# ML estimates (not simulated directly)

## amorphous (Y2O3)0.258(GeO2)0.478(MgO)0.264
ML-r²SCAN results
remark: a learned potential made the glass
estimated electronic band gap taking tail states into account: 3.9 eV

## cubic Ho2O3 (100) grown on tetragonal HgCdTe2 (100) [zincblende (110)]
ML-r2SCAN+rVV10 with HSE06 band edges results
remark: 4f levels left out
valence band offset Ev(Ho2O3) − Ev(HgCdTe2): -2.2 eV

## Mg (0001)/MgF2 (101) interface
ML-r2SCAN+rVV10 with HSE06 band edges results
n-type barrier height: 2.1 eV

## ordered Ga3As2Se0.5S1.5 [Pmna], antisite selenium on the gallium sublattice
ML-HSE results
remark: further charges may be stable
transition level ε(+/0) measured from the VBM: 0.4 eV

## amorphous Si0.7B0.15Pb0.15O0.562N0.809
ML-r2SCAN+rVV10 results
remark: a learned potential made the glass
gravimetric density: 3.7 g cm⁻³

## Ni (100)/WSSe monolayer (Se side down) contact
ML-r2SCAN+rVV10 results
work per unit area to rigidly separate the interface: 1.3 J/m²

## YRu2Ir10 [Cmcm], (021) surface
ML-r²SCAN results
E_surf: 2.5 J/m²

## NaScSiO4 [Pnma], neutral vacant oxygen site, μ_O at the O-rich limit
ML-r²SCAN results
ΔEf: 6.1 eV